Surrogate-model predictions

Crystal  Method  Remark  Result
ZrSi(001) on BiTaO4(010)  ML-estimated r²SCAN+rVV10  this method failed a lab check: work of separation  work of interfacial separation 1.6 J/m2
TiSb2(112) on W5Si3(101)  ML-estimated r²SCAN+rVV10  -  work of interfacial separation 2.5 J/m2
HfIr3(111) on SrAg5(0001)  ML-estimated r²SCAN+rVV10  -  work of interfacial separation 3 J/m2
TaSi2(10−11) (C40 type) with an In(101) overlayer  ML-estimated r²SCAN+rVV10  this method has passed no lab check, and failed one on pairs that react  work of separation (WoS) 1.7 J/m2
Fe(110) on RuSb2(010)  ML-estimated r²SCAN+rVV10  this method failed a lab check: work of separation  work of interfacial separation 2.5 J/m2
Mg3Sb2(10-11) on SrS(100)  ML-estimated r²SCAN+rVV10  -  work of interfacial separation 0.7 J/m2
monoclinic MoO2(010) on Co2MnGe(100)  ML-estimated r²SCAN+rVV10  -  work of interfacial separation 2.4 J/m2
ErAuSn(110) on RbI(110)  ML-estimated r²SCAN+rVV10  -  work of interfacial separation 0.5 J/m2